- Co2Ge3 in P4: ML-r2SCAN meta-GGA imaginary part of the dielectric constant at a wavelength of 633 nm 24.3